Values estimated by a neural network for known or invented materials:

ML-DFT-HSE06 gives amorphous Al0.43Si0.36Sr0.21O0.837N0.492 (remark: a learned potential made the glass) an estimated gap with tail states of 4.00 eV. ML-DFT-HSE06 gives amorphous Sb22As8Se70 (remark: a learned potential made the glass) an estimated gap without tail states of 1.56 eV.